formula & theory & free energy of grain boundary segregation [eV] \\
\hline
Zn in Co at 600 K & ML-DFT (r2SCAN) & -0.15 \\
Mo in Ir at 800 K & ML-DFT (r2SCAN) & -0.15 \\
iridium containing dissolved potassium at 750 kelvin & ML-DFT (r2SCAN) & -2.10 \\
tungsten containing dissolved nitrogen at 450 kelvin & ML-DFT (r2SCAN) & -2.88 \\
C in Ni at 700 K & ML-DFT (r2SCAN) & -0.80 \\
Cr in W at 650 K & ML-DFT (r2SCAN) & -0.61 \\
titanium containing dissolved phosphorus at 600 kelvin & ML-DFT (r2SCAN) & -0.67 \\
aluminum containing dissolved tellurium at 650 kelvin & ML-DFT (r2SCAN) & -1.08 \\
ruthenium containing dissolved oxygen at 550 kelvin & ML-DFT (r2SCAN) & -1.47 \\
Ba in Au at 900 K & ML-DFT (r2SCAN) & -1.57 \\
molybdenum containing dissolved niobium at 400 kelvin & ML-DFT (r2SCAN) & -0.19 \\
Ca in Rh at 650 K & ML-DFT (r2SCAN) & -1.21 \\
B in Ir at 600 K & ML-DFT (r2SCAN) & -1.67 \\
titanium containing dissolved rhenium at 500 kelvin & ML-DFT (r2SCAN) & -0.44 \\
aluminum containing dissolved gold at 900 kelvin & ML-DFT (r2SCAN) & -0.43 \\
iridium containing dissolved hydrogen at 800 kelvin & ML-DFT (r2SCAN) & -0.54 \\
gold containing dissolved beryllium at 600 kelvin & ML-DFT (r2SCAN) & -0.52 \\
I in Al at 400 K & ML-DFT (r2SCAN) & -1.81 \\
tungsten containing dissolved barium at 500 kelvin & ML-DFT (r2SCAN) & -3.08 \\
In in Cu at 650 K & ML-DFT (r2SCAN) & -0.55 \\
nickel containing dissolved thallium at 600 kelvin & ML-DFT (r2SCAN) & -0.98 \\
cobalt containing dissolved chlorine at 900 kelvin & ML-DFT (r2SCAN) & -1.21 \\
cobalt containing dissolved molybdenum at 900 kelvin & ML-DFT (r2SCAN) & -0.27 \\
rhodium containing dissolved lead at 700 kelvin & ML-DFT (r2SCAN) & -0.87 \\